Estimates for ideal, clean interfaces

compound & method & remark & work of interfacial separation [J m⁻²] \\
\hline
R-3m RbTmS2(10-14) on I4/mmm Bi2O2Te(103) & ML-predicted r2SCAN+rVV10 & - & 0.89 \\
I41md TaAs(001) on Ibam Ti6Ge5(110) & ML-predicted r2SCAN+rVV10 & - & 3.56 \\
Ru(0001) [P6$_{3}$/mmc]/RbLaO$_{2}$(0001) [R$\bar{3}$m] interface & ML-predicted r2SCAN+rVV10 & this method failed a lab check: work of separation & 0.5 \\
BeO(11$\bar{2}$0) [P6$_{3}$mc]/Xe(110) [Fm$\bar{3}$m] interface & ML-predicted r2SCAN+rVV10 & - & 0.13 \\
ZrN(100) [Fm$\bar{3}$m]/Fe$_{2}$B(001) [I4/mcm] interface & ML-predicted r2SCAN+rVV10 & - & 2.67 \\
NbPd$_{3}$(112) [I4/mmm]/Al$_{5}$C$_{3}$N(0001) [P6$_{3}$/mmc] interface & ML-predicted r2SCAN+rVV10 & this method failed a lab check: work of separation & 1.98 \\
ZrTe$_{2}$(0001) [P$\bar{3}$m1]/IrO$_{2}$(101) [P4$_{2}$/mnm] interface & ML-predicted r2SCAN+rVV10 & - & 0.47 \\
LaNbO$_{4}$(22$\bar{1}$) [C2/c]/Ag$_{3}$PSe$_{4}$(010) [Pmn2$_{1}$] interface & ML-predicted r2SCAN+rVV10 & - & 0.69 \\